Machine-learning estimates for possibly hypothetical materials.

ML-DFT-r2SCAN run on amorphous Ti48La27Hf25 oxide (remark: a learned potential made the glass) finished: ε_s = 24
ML-DFT-r2SCAN run on amorphous Zn0.47Sn0.42Si0.08Ga0.03O1.51 (remark: a learned potential made the glass) finished: ε_s = 13
ML-DFT-r2SCAN run on amorphous Ge0.94Si0.06Ox (remark: a learned potential made the glass) finished: ε_s = 5.5
ML-DFT-r2SCAN run on amorphous Si0.7B0.18Ca0.12O1.79 (remark: a learned potential made the glass) finished: ε_s = 4.8
ML-DFT-r2SCAN run on amorphous Si0.63Al0.25P0.12O1.94 (remark: a learned potential made the glass) finished: ε_s = 4.3
ML-DFT-r2SCAN run on amorphous Sb58Sc42 oxide (remark: a learned potential made the glass) finished: ε_s = 16
ML-DFT-r2SCAN run on amorphous silicon aluminum oxynitride (Al/(Si+Al) = 0.05, N/(N+O) = 0.39) (remark: a learned potential made the glass) finished: ε_s = 5.8
ML-DFT-r2SCAN run on amorphous Nb24Si76 (remark: a learned potential made the glass) finished: ε_s = 19
ML-DFT-r2SCAN run on amorphous boron-nitrogen-hydrogen (25 at.% B, 41 at.% N and 34 at.% H, ρ = 2.895 g/cm³) (remark: a learned potential made the glass) finished: ε_s = 7.0
ML-DFT-r2SCAN run on amorphous Ti0.67Ta0.3Si0.03O2.15 (remark: a learned potential made the glass) finished: ε_s = 25
ML-DFT-r2SCAN run on amorphous La47Ta33Si20 oxide (remark: a learned potential made the glass) finished: ε_s = 18
ML-DFT-r2SCAN run on amorphous Te0.67Ba0.2Si0.13 (remark: a learned potential made the glass) finished: ε_s = 19
ML-DFT-r2SCAN run on amorphous Mg0.84Te0.12Sn0.04O1.16 (remark: a learned potential made the glass) finished: ε_s = 11
ML-DFT-r2SCAN run on amorphous Zn0.58Se0.42 (remark: a learned potential made the glass) finished: ε_s = 14
ML-DFT-r2SCAN run on amorphous Se0.86B0.14 (remark: a learned potential made the glass) finished: ε_s = 8
ML-DFT-r2SCAN run on amorphous Sn65Si20Mg15 oxide (remark: a learned potential made the glass) finished: ε_s = 12
ML-DFT-r2SCAN run on amorphous Ta55Sn45 oxide (remark: a learned potential made the glass) finished: ε_s = 16
ML-DFT-r2SCAN run on amorphous Hf0.84In0.16O1.92 (remark: a learned potential made the glass) finished: ε_s = 19
ML-DFT-r2SCAN run on amorphous Bi39Hf27La19Zr15 oxide (remark: a learned potential made the glass) finished: ε_s = 24
ML-DFT-r2SCAN run on amorphous Te0.37S0.31Se0.18Ge0.14 (remark: a learned potential made the glass) finished: ε_s = 15
ML-DFT-r2SCAN run on amorphous Si59Zn21P20 oxide (remark: a learned potential made the glass) finished: ε_s = 5.0
ML-DFT-r2SCAN run on amorphous Zn0.36Mg0.26Y0.25Ge0.13O1.25 (remark: a learned potential made the glass) finished: ε_s = 13
ML-DFT-r2SCAN run on amorphous Si0.46Ba0.44Zr0.1O1.56 (remark: a learned potential made the glass) finished: ε_s = 11
ML-DFT-r2SCAN run on amorphous hafnium zirconium aluminum tantalum oxynitride (Zr/(Hf+Zr+Al+Ta) = 0.15, Al/(Hf+Zr+Al+Ta) = 0.11, Ta/(Hf+Zr+Al+Ta) = 0.09, N/(N+O) = 0.35) (remark: a learned potential made the glass) finished: ε_s = 23